ML estimates for materials that may not exist

[ML-HSE06 + spin-orbit coupling] GaP/Ga0.75In0.25P heterostructure, strained to GaAs (110) (remark: this method failed a lab check): electron barrier from the first layer into the second = 0.10 eV
[ML-HSE06 + spin-orbit coupling] Cd0.8125Hg0.1875S/InP heterostructure, strained to GaAs0.3125Sb0.6875 (110) (remark: this method failed a lab check): electron barrier from the first layer into the second = 0.31 eV
[ML-HSE06 + spin-orbit coupling] AlSb0.0625As0.9375/GaP0.75As0.25 heterostructure, strained to GaAs (001) (remark: this method failed a lab check): electron barrier from the first layer into the second = 0.08 eV
[ML-HSE06 + spin-orbit coupling] GaP/In0.25Al0.75P on In0.25Al0.75P(001) (remark: this method failed a lab check): electron barrier from the first layer into the second = -0.17 eV
[ML-HSE06 + spin-orbit coupling] Ga0.625In0.375Sb/Al0.75In0.25Sb heterostructure, strained to InAs (001) (remark: this method failed a lab check): electron barrier from the first layer into the second = 0.51 eV
[ML-HSE06 + spin-orbit coupling] Ga0.5In0.5As/In0.375Al0.625As0.75Sb0.25 heterostructure, strained to InP (001) (remark: this method failed a lab check): electron barrier from the first layer into the second = 0.73 eV
[ML-HSE06 + spin-orbit coupling] Al0.9375Ga0.0625As0.875P0.125/Ge heterostructure, strained to GaAs (001) (remark: this method failed a lab check): electron barrier from the first layer into the second = 0.03 eV
[ML-HSE06 + spin-orbit coupling] GaAs0.5625P0.3125Sb0.125/Al0.4375Ga0.5625As0.75Sb0.25 heterostructure, strained to GaAs (001) (remark: this method failed a lab check): electron barrier from the first layer into the second = 0.18 eV
[ML-HSE06 + spin-orbit coupling] Ga0.4375In0.5625As/InP heterostructure, strained to GaAs (001) (remark: this method failed a lab check): electron barrier from the first layer into the second = 0.26 eV
[ML-HSE06 + spin-orbit coupling] In0.9375Ga0.0625As0.875P0.125/AlSb0.625P0.375 heterostructure, strained to InP (001) (remark: this method failed a lab check): electron barrier from the first layer into the second = 0.88 eV
[ML-HSE06 + spin-orbit coupling] Ga0.9375Al0.0625As/In0.875Al0.125As0.9375Sb0.0625 heterostructure, strained to In0.232Ga0.768As (001) (remark: this method failed a lab check): electron barrier from the first layer into the second = -0.37 eV
[ML-HSE06 + spin-orbit coupling] MgTe0.1875Se0.8125/Ga0.375Al0.625P heterostructure, strained to GaP0.3125Sb0.6875 (110) (remark: this method failed a lab check): electron barrier from the first layer into the second = -0.60 eV
[ML-HSE06 + spin-orbit coupling] AlSb0.3125As0.6875/Hg0.4375Cd0.25Mg0.3125S0.875Se0.125 heterostructure, strained to GaAs (001) (remark: this method failed a lab check): electron barrier from the first layer into the second = -0.93 eV
[ML-HSE06 + spin-orbit coupling] Ga0.1875In0.8125P/Zn0.1875Cd0.1875Mg0.625S0.3125Se0.6875 heterostructure, strained to InP (001) (remark: this method failed a lab check): electron barrier from the first layer into the second = 0.44 eV
[ML-HSE06 + spin-orbit coupling] CdSe0.4375S0.5625/In0.8125Ga0.1875As0.625P0.375 heterostructure, strained to InP (001) (remark: this method failed a lab check): electron barrier from the first layer into the second = 0.01 eV
[ML-HSE06 + spin-orbit coupling] Si/Ge0.21875Si0.78125 heterostructure, strained to Ge (110) (remark: this method failed a lab check): electron barrier from the first layer into the second = 0.12 eV